ML-r2SCAN meta-GGA gives Cs2Pd6B3 in P-3 a predicted band gap of 0.00 eV.
ML-r2SCAN meta-GGA gives ZrTiNiPt7Au2 in P-4m2 a bulk modulus B of 219 GPa.